Approximate values from a learned model for known or invented materials

ML-r²SCAN gives a single Ge ↔ Sb site swap in GeSb2O6 (space group Cc) (charge: 0) an E_f (close antisite pair) of 2.08 eV. ML-r2SCAN+rVV10 gives amorphous Al81Si19 oxynitride with 33% N (remark: a learned potential made the glass) an energy of formation from the elements of -2.49 eV atom⁻¹. ML-r2SCAN with hybrid band edges gives amorphous La0.9B0.1O1.5 on 3C-SiC (remark: a learned potential made the glass; this method failed a lab check) a conduction band discontinuity (insulator relative to the semiconductor) of 2.98 eV. ML-r²SCAN gives SrCa2Sb6O18 (space group P-1) a r2SCAN-BTE orientationally averaged lattice thermal conductivity at 300 K in the isotopically pure limit of 3.7 W/m-K.